# Machine-learning estimates for materials that may not exist (not calculations)

ML-r²SCAN with HSE06 band edges gives the Ga2AsP(110)–NbPt2 interface (remark: this method failed a lab check) an electron Schottky barrier of 1.05 eV.

ML-r²SCAN with HSE06 band edges gives RuGa on Si(111), with segregated Ge (remark: this method failed a lab check) an electron Schottky barrier of 0.64 eV.

ML-r²SCAN with HSE06 band edges gives the CdTe(110)–CuGa2 interface (remark: this method failed a lab check) an electron Schottky barrier of 0.26 eV.

ML-r²SCAN with HSE06 band edges predicts that the Si(110)–AgZn interface (remark: this method failed a lab check) has an electron Schottky barrier of 0.69 eV.

ML-r²SCAN with HSE06 band edges predicts that the Si(110)–WP2 interface, with interfacial Se (remark: this method failed a lab check) has an electron Schottky barrier of 0.23 eV.

ML-r²SCAN with HSE06 band edges predicts that the Si(110)–Hf4CuSi4 interface (remark: this method failed a lab check) has an electron Schottky barrier of 0.36 eV.

ML-r²SCAN with HSE06 band edges predicts that the β-Ga2O3(-201)–Zr3Cu4Si2 interface (remark: this method failed a lab check) has an electron Schottky barrier of -0.19 eV.

ML-r²SCAN with HSE06 band edges gives the Ge(110)–SrVO3 interface (remark: this method failed a lab check) an electron Schottky barrier of 0.45 eV.